| formula | symmetry | system | method | result |
|---|---|---|---|---|
| BiEuRb(001) surface | P4/nmm | - | ML-r²SCAN | ionisation energy 1.59 eV |
| TiAl3/AlGaN2(000-1) Schottky contact | - | - | ML-r²SCAN | specific interfacial energy -0.15 J m-2 |
| Sc2LaN3(20-1) surface | C2/m | from the bulk band edges | ML-HSE | ionisation energy 3.17 eV |
| Co5HoSi2Ge5 | Cmc21 | - | ML-r²SCAN | K_0 163 GPa |